orthorhombic B(ONa)$_{3}$ (P2$_{1}$2$_{1}$2$_{1}$)
functional: ML-r2SCAN
largest harvesting figure: 0.45 GPa

hexagonal Nd$_{3}$AuSiS$_{7}$ (P6$_{3}$)
functional: ML-r2SCAN
largest harvesting figure: 2.62 GPa

hexagonal RbNa(NH$_{2}$)$_{2}$ (P6$_{2}$22)
functional: ML-r2SCAN
largest harvesting figure: 0.14 GPa

monoclinic Sr$_{4}$La$_{4}$F$_{11}$ (Pm)
functional: ML-r²SCAN+U and HSE06
largest harvesting figure: 0.79 GPa

tetragonal Ag$_{2}$HgSiTe$_{4}$ (I$\bar{4}$)
functional: ML-r²SCAN+rVV10 and r²SCAN
largest harvesting figure: 0.86 GPa

orthorhombic YGaO$_{2}$Te (Cmc2$_{1}$)
functional: ML-r2SCAN
largest harvesting figure: 0.34 GPa

orthorhombic CdBeS$_{2}$ (Pna2$_{1}$)
functional: ML-r²SCAN+rVV10 and r²SCAN
largest harvesting figure: 1.02 GPa

monoclinic La$_{3}$GaCrS$_{7}$ (P2$_{1}$)
functional: ML-r²SCAN and PBEsol+U
largest harvesting figure: 4.14 GPa

monoclinic NaTmP$_{2}$O$_{7}$ (P2$_{1}$)
functional: ML-r2SCAN
largest harvesting figure: 2.09 GPa

Rb2SnO2 (P212121)
functional: ML-r2SCAN
largest harvesting figure: 0.17 GPa

orthorhombic AgIn$_{5}$S$_{8}$ (Pmn2$_{1}$)
functional: ML-r²SCAN+rVV10 and r²SCAN
largest harvesting figure: 1.46 GPa

orthorhombic CaMnSiS$_{4}$ (Ama2)
functional: ML-r²SCAN+rVV10 and r²SCAN
largest harvesting figure: 2.46 GPa

monoclinic Ga$_{3}$Te$_{2}$S (Cm)
functional: ML-r2SCAN
largest harvesting figure: 0.38 GPa

Ni(TiO3)(O2) (P1)
functional: ML-r²SCAN+U+rVV10 and HSE06
largest harvesting figure: 6.63 GPa

trigonal Ti$_{2}$Ag$_{4}$HgGe$_{2}$S$_{9}$ (P3m1)
functional: ML-r²SCAN+U and PBEsol+U
largest harvesting figure: 1.86 GPa

hexagonal Y$_{3}$AgSiSe$_{7}$ (P6$_{3}$)
functional: ML-r2SCAN
largest harvesting figure: 8.77 GPa